Crystal; Theory; Remark; Work of separation [J/m²]
Pt3Sn(111) on a N-terminated TaN(0001) (tungsten carbide structure) substrate; ML-r2SCAN+rVV10; this method failed a lab check; 2.34
Pd(111) on a N-terminated TaN(11−21) (ε-TaN structure) substrate; ML-r2SCAN+rVV10; this method failed a lab check; 3.15
CuPd(110) on a CaWO4(001) (scheelite type) substrate; ML-r2SCAN+rVV10; this method failed a lab check; 0.68
La(001) on a TiO2(101) (anatase structure) substrate; ML-r2SCAN+rVV10; this method failed a lab check; 2.18